{"compound": "monoclinic Ca2CuNbO6", "space_group": "P21/c, No. 14", "method": "ML-r2SCAN", "total (electronic + ionic) dielectric constant": 38.1}
{"compound": "Sn4OF6", "space_group": "P212121", "method": "ML-r2SCAN", "valence-band hole effective mass [m_e]": 2.63}
{"compound": "tetragonal LaVO4", "space_group": "I41/amd, No. 141", "system": "point defect F_O, in the growth limit that most favours this defect", "method": "ML-r2SCAN with HSE06 band edges", "remark": "further charges may be stable", "formation energy ΔE_f with the Fermi level at the center of the bandgap [eV]": -0.06}
{"compound": "La4Ti3O12 (10-14)/Ag3PS4 (100) heterointerface", "method": "ML-r2SCAN+rVV10 with HSE06 band edges", "valence band discontinuity ΔE_v (positive if higher in La4Ti3O12) [eV]": -1.18}
{"compound": "MgZn4S5", "space_group": "I-4", "system": "temperature: 300", "method": "ML-r2SCAN+rVV10", "isotopically pure average lattice thermal conductivity at 300 K (r2SCAN, BTE) [W/m·K]": 21.2}
{"compound": "Lu5Si3 on InGaP2(110)", "method": "ML-r2SCAN", "energy per unit interface area [J m-2]": -0.74}
{"compound": "orthorhombic LiCl·H2O", "space_group": "Cmcm, No. 63", "system": "point defect In_O", "method": "ML-DD-RSH-CAM", "remark": "further charges may be stable", "(+1/0) donor level above the valence band [eV]": 5.53}
{"compound": "tetragonal Fe3Co4Ge", "space_group": "P4/nmm, No. 129", "system": "(110) face", "method": "ML-RPBE", "hydrogen adsorption energy calculated with the RPBE functional [eV]": -0.53}
{"compound": "tetragonal BaLu3SbTe3", "space_group": "P4/mmm, No. 123", "method": "ML-r2SCAN", "formation energy from the elements [eV atom⁻¹]": -1.46}
{"compound": "F-43m Li2AgSb(110) on P42/mnm MnF2(100)", "method": "ML-r2SCAN+rVV10 with HSE06 band edges", "valence band discontinuity ΔE_v (positive if higher in Li2AgSb) [eV]": 3.56}
{"compound": "W2B (101)/cubic GaN (110) interface", "method": "ML-r2SCAN+rVV10", "remark": "this method failed a lab check", "W_sep [J m-2]": 3.05}
{"compound": "GaAs/Ga0.25In0.75As, (001) orientation, at the in-plane lattice constant of In0.125Ga0.875As", "method": "ML-HSE06+SOC", "remark": "this method failed a lab check", "conduction band discontinuity ΔE_c (positive if higher in In0.75Ga0.25As) [eV]": -0.49}
{"compound": "Ir (111) contact to ML MoSSe (S side down)", "method": "ML-r2SCAN+rVV10", "unrelaxed interfacial cleavage energy [J m-2]": 1.41}
{"compound": "hexagonal C (0001)/MgSe (100) interface", "method": "ML-r2SCAN+rVV10", "remark": "this method failed a lab check", "W_sep [J m-2]": 0.29}
{"compound": "melt-quenched amorphous Se48Sn27Ge25", "method": "ML-r2SCAN", "remark": "a learned potential made the glass", "static relative permittivity ε_r": 28.8}
{"compound": "monoclinic Y3Cu2AuTe6", "space_group": "C2/m, No. 12", "method": "ML-r2SCAN", "formation energy from the elements [eV atom⁻¹]": -1.01}
{"compound": "melt-quenched amorphous Ta2O5-Bi2O3-Nb2O5-TiO2 (molar ratio 52.8:29.2:6.6:11.3)", "method": "ML-r2SCAN with HSE06's shift", "remark": "a learned potential made the glass; this method failed a lab check", "estimated Tauc optical gap [eV]": 4.13}
{"compound": "melt-quenched amorphous In2O3-WO3-ZnO-Al2O3 (molar ratio 51.5:33.8:12.3:2.3)", "method": "ML-r2SCAN", "remark": "a learned potential made the glass", "static relative permittivity ε_r": 16.3}
{"compound": "orthorhombic Cu3Rh2Ca", "space_group": "Pnnm, No. 58", "method": "ML-r2SCAN", "estimated bandgap energy [eV]": 0.00}
{"compound": "tetragonal Ag2BeSiTe4", "space_group": "I-42m, No. 121", "system": "point defect Sr_Ag", "method": "ML-DD-RSH-CAM", "remark": "further charges may be stable", "(+1/0) donor level above the valence band [eV]": 0.90}
{"compound": "triclinic Ba21Zr6Ta4Co3N36", "space_group": "P-1, No. 2", "method": "ML-HSE06", "estimated bandgap energy [eV]": 1.17}
{"compound": "BaZnF4 (010)/AuI (001) heterointerface", "method": "ML-r2SCAN+rVV10 with HSE06 band edges", "valence band discontinuity ΔE_v (positive if higher in BaZnF4) [eV]": -3.81}
{"compound": "melt-quenched amorphous Al2O3-SiO2-MgO-GeO2 (molar ratio 61.3:16.1:11.3:11.3)", "method": "ML-r2SCAN", "remark": "a learned potential made the glass", "static relative permittivity ε_r": 8.3}
{"compound": "PbSe", "space_group": "I41md", "system": "(100) surface", "method": "ML-r2SCAN+rVV10", "surface energy per unit area [J m-2]": 0.35}